{"compound": "LaO₄₈Sc₇Sr₁₆W₈", "space_group": "P1̄, No. 2", "method": "ML-r2SCAN+U", "K_0 [GPa]": 160}
{"compound": "BaO₆SbTa", "space_group": "Cc, No. 9", "system": "(010) facet, from the bulk band edges", "method": "ML-hybrid DFT (HSE06)", "valence band maximum below the vacuum level [eV]": 7.95}